Neural-network predictions for possibly hypothetical materials.

According to ML-r2SCAN+rVV10 with HSE06 band edges, monolayer HfSe2 on Cu(111) (remark: this method failed a lab check) has an n-type barrier height of 0.17 eV.